A fitted model's guesses for real and hypothetical materials (not simulated directly)

[ML-r2SCAN] Hf10Zn9In15Pd6 in Cm: average elastic wave velocity vm = 2.41 km s⁻¹
[ML-r2SCAN] Si3AuIn2 in I4/mmm, #139: average elastic wave velocity vm = 2.23 km s⁻¹
[ML-r2SCAN] PbZn5Ba2 in Cmcm, #63: average elastic wave velocity vm = 1.93 km s⁻¹
[ML-r2SCAN] CoNi4Cu3 in P4/mmm: average elastic wave velocity vm = 3.27 km s⁻¹